Under ambient conditions, ZrSi0.0656C0.7544 has an ML-estimated φ of 3.77 eV.